Surrogate-model predictions

Within estimated HSE06, Si in place of one O atom next to a N interstitial in α-Al2O3 (remark: shallow levels aren't counted) is found to have a transition level for +1/0 relative to the VBM of 3.99 eV.